Surrogate-model predictions

Pm-3m Ni3Ge(111) on Im-3m V(110) by ML-r²SCAN+rVV10 → interfacial work of separation 4.86 J m⁻²
Sn(100) on Sc2Si2O7(110) (thortveitite structure) by ML-r²SCAN+rVV10 (remark: this method failed a lab check: a work of adhesion's change between two substrates) → interfacial work of separation 0.36 J m⁻²
cubic potassium selenide (111) covered by cubic TiIr3(111) by ML-r²SCAN+rVV10 (remark: this method failed a lab check: work of separation) → interfacial work of separation 0.84 J m⁻²
tetragonal tetrapalladium sulfide (110) covered by orthorhombic copper germanium telluride (010) by ML-r²SCAN+rVV10 → interfacial work of separation 1.84 J m⁻²
rhombohedral KSmS2(10-14) covered by L12 VRh3(100) by ML-r²SCAN+rVV10 (remark: this method failed a lab check: work of separation) → interfacial work of separation 1.81 J m⁻²
Pm-3m VTc(110) on I4/mmm Mn2Au(001) by ML-r²SCAN+rVV10 → interfacial work of separation 4.14 J m⁻²
body-centered tetragonal indium(110) covered by hexagonal zirconium diboride (10-11) by ML-r²SCAN+rVV10 → interfacial work of separation 1.9 J m⁻²
P42/mnm MoO2(001) on Pm-3m FeNi3(100) by ML-r²SCAN+rVV10 → interfacial work of separation 3.13 J m⁻²
monoclinic magnesium metagermanate (110) covered by tetragonal zinc tin phosphide (110) by ML-r²SCAN+rVV10 → interfacial work of separation 0.6 J m⁻²
cubic ScPt3(111) covered by cubic ZrMo2(111) by ML-r²SCAN+rVV10 → interfacial work of separation 4.94 J m⁻²
orthorhombic yttrium orthoaluminate (110) covered by antifluorite potassium sulfide (111) by ML-r²SCAN+rVV10 → interfacial work of separation 1.11 J m⁻²
hexagonal chromium disilicide (10-10) covered by skutterudite cobalt triantimonide (110) by ML-r²SCAN+rVV10 → interfacial work of separation 2.69 J m⁻²
cubic TbNiSb(110) covered by cubic cobalt aluminide (110) by ML-r²SCAN+rVV10 (remark: this method failed a lab check: work of separation) → interfacial work of separation 2.51 J m⁻²
CuPd(110)–anti-CdI2-type diniobium carbide (0001) interface by ML-r²SCAN+rVV10 (remark: this method has passed no lab check, and failed one on pairs that react) → interfacial work of separation 4.65 J m⁻²
trigonal Li2CeP2(0001) covered by hexagonal magnesium diboride (10-10) by ML-r²SCAN+rVV10 (remark: this method failed a lab check: work of separation) → interfacial work of separation 2.02 J m⁻²
hexagonal gallium(II) sulfide (0001) covered by tetragonal chromium dioxide (110) by ML-r²SCAN+rVV10 (remark: this method failed a lab check: work of separation) → interfacial work of separation 0.48 J m⁻²
monoclinic hafnium triselenide (10-1) covered by tetragonal diiron boride (001) by ML-r²SCAN+rVV10 (remark: this method failed a lab check: work of separation) → interfacial work of separation 2.19 J m⁻²
cubic cesium chloride (100) covered by C15 YRh2(100) by ML-r²SCAN+rVV10 (remark: this method failed a lab check: work of separation) → interfacial work of separation 0.7 J m⁻²
orthorhombic calcium chloride (100) covered by pyrite-type palladium diantimonide (100) by ML-r²SCAN+rVV10 (remark: this method failed a lab check: work of separation) → interfacial work of separation 0.31 J m⁻²
P63/mmc Co(0001) on P-3m1 La2O2S(0001) by ML-r²SCAN+rVV10 (remark: this method failed a lab check: work of separation) → interfacial work of separation 1.06 J m⁻²
hexagonal tantalum diboride (0001) covered by cubic YbHg(110) by ML-r²SCAN+rVV10 → interfacial work of separation 2.77 J m⁻²
hcp erbium(10-10) covered by titanium disilicide (010) [Cmcm] by ML-r²SCAN+rVV10 → interfacial work of separation 3.56 J m⁻²
cubic yttrium dodecaboride (100) covered by CsCl-type NdHg(100) by ML-r²SCAN+rVV10 → interfacial work of separation 3.34 J m⁻²
CaFe2O4-type strontium yttrium oxide (100) covered by tetragonal iron platinum (001) by ML-r²SCAN+rVV10 (remark: this method failed a lab check: work of separation) → interfacial work of separation 0.71 J m⁻²